Within ML-r2SCAN, KNbF6 in R-3 is found to have a phonon free energy at 1000 K of -339 meV/atom.